According to ML-r²SCAN+rVV10 with HSE06 band edges, the interface between Sc(0001) and LaScO$_{3}$(100) has an electron injection barrier of 1.14 eV.